Rough figures, taken from calculations and perturbed at random

## ferroelectric orthorhombic HfO$_2$, tantalum–scandium defect pair ($\mathrm{Ta_{Hf}}$–$\mathrm{Sc_{Hf}}$)
approximate HSE results
remark: some electrons of Sc_Hf–Ta_Hf(-4) may be the host's own; some electrons of Sc_Hf–Ta_Hf(-5) may be the host's own; Sc_Hf–Ta_Hf(-5) may not be converged
transition level above valence band (-4/-5): 5.45 eV

## wurtzite GaN, hydrogen–manganese defect pair ($\mathrm{H_{i}}$–$\mathrm{Mn_{Ga}}$)
approximate HSE results
remark: at or just beyond a band edge in HSE06
transition level above valence band (0/-1): 3.48 eV